{"formula": "Na2SnSe3 (11-1)", "sg": "Cc", "case": "from the bulk band edges", "xc": "ML-HSE", "electron affinity [eV]": 3.43}
{"formula": "CaMnO4", "sg": "P21/c", "xc": "ML-r2SCAN+U", "log moment slope with log volume": 0.27}
{"formula": "EuMgH4", "sg": "Cmc2_1", "xc": "ML-r²SCAN", "electron density of states mass [m_e]": 0.98}
{"formula": "melt-quenched amorphous Ge16S20Si58Sn6", "xc": "ML-r2SCAN+rVV10", "remark": "a learned potential made the glass", "mean coordination": 3.8}
{"formula": "Ni2PdN4", "sg": "Fd-3m", "xc": "ML-r²SCAN", "size of the spin polarisation at Fermi level [%]": 10.9}
{"formula": "Nb2RuAu", "sg": "I4/mmm", "xc": "ML-r²SCAN", "unscreened plasma energy of free electrons [eV]": 6.42}
{"formula": "Ba12Zr8P3Pb2C7Se6", "sg": "P-6m2", "xc": "ML-r²SCAN", "elastic constant (C33) [GPa]": 102}
{"formula": "Ga4SnSb2Se", "sg": "I-42m", "xc": "ML-r2SCAN+rVV10 and r2SCAN", "largest longitudinal g [mV m/N]": 28}
{"formula": "K3MoO5", "sg": "P4/nmm", "xc": "ML-r2SCAN+U", "estimated least direct gap [eV]": 2.15}
{"formula": "Sr9Zr4Mn6Rh8", "sg": "Pm", "xc": "ML-r²SCAN", "cohesive energy [eV/atom]": 4.09}
{"formula": "C16H12BrMnN2O3S", "sg": "P-1", "xc": "ML-HSE", "estimated least direct gap [eV]": 2.86}
{"formula": "Eu3Lu2O6", "sg": "I4/mmm", "xc": "ML-r²SCAN", "hydrostatic bulk modulus [GPa]": 102}
{"formula": "Sn3SCl7", "sg": "P3", "xc": "ML-r2SCAN+U+rVV10", "electron density of states mass [m_e]": 2.48}
{"formula": "RuCo2B2", "sg": "Cmmm", "xc": "ML-r²SCAN", "lead of parallel spins over the best other order [meV per magnetic atom]": -8}
{"formula": "PbP2N4 (110)", "sg": "Pna2_1", "xc": "ML-r²SCAN", "filled surface states above valence top [eV]": 0.311}
{"formula": "MnO2", "sg": "Pnma", "xc": "ML-r2SCAN+U", "vibrational free energy (200 K) [meV/atom]": 79.9}